Machine-learning estimates, not calculations

[estimated r2SCAN+rVV10] hexagonal Sc5Ge3(10-11)/hexagonal Sm(0001): ideal work of separation (W_sep) = 2.2 J/m^2
[estimated r2SCAN+rVV10] tetragonal MoSi2(110)/orthorhombic In4Se3(100) (remark: this method failed a lab check: work of separation): ideal work of separation (W_sep) = 1.4 J/m^2
[estimated r2SCAN+rVV10] orthorhombic Ca3GeO(121)/cubic K2O(110): ideal work of separation (W_sep) = 1 J/m^2
[estimated r2SCAN+rVV10] pyrite-type PdAs2(111)/tetragonal VNi3(112): ideal work of separation (W_sep) = 3.2 J/m^2
[estimated r2SCAN+rVV10] cubic ZrO2(110)/cubic CdS(110): ideal work of separation (W_sep) = 0.8 J/m^2
[estimated r2SCAN+rVV10] cubic Cu3Au(110)/cubic SrO(100) (remark: this method failed a lab check: work of separation): ideal work of separation (W_sep) = 1.4 J/m^2
[estimated r2SCAN+rVV10] Pm-3m BaMoO3(110) on R-3m KLuS2(10-14) (remark: this method failed a lab check: work of separation): ideal work of separation (W_sep) = 1 J/m^2
[estimated r2SCAN+rVV10] tetragonal Sr4P2O(001)/rhombohedral GaF3(10-14): ideal work of separation (W_sep) = 1.4 J/m^2